Properties predicted by machine learning for materials that may not exist (not first-principles results).

Ra2ScOsO6 in Fm-3m was studied in ML-r2SCAN, where its paramagnetic Curie temperature θ_p equals -409 K.
Within ML-r2SCAN+U, CrGeSbO6 in P42nm is found to have a predicted E_g (direct) of 2.50 eV.